Estimated by a model fitted to DFT

| formula | theory | remark | work of separation [J/m²] |
|---|---|---|---|
| NaCl-type TbTe(100) with a rhombohedral Ti8C5(0001) overlayer | ML-predicted r2SCAN+rVV10 | - | 2.11 |
| rhombohedral RbTbSe2(10-11) with a hexagonal TiSe(10-10) overlayer | ML-predicted r2SCAN+rVV10 | this method failed a lab check: work of separation | 0.4 |